Values estimated by a neural network for materials that may not exist:

When triclinic Y2Zn4TeMoO12 in #1 is calculated with ML-r2SCAN, the heat of formation is -2.2 eV atom⁻¹.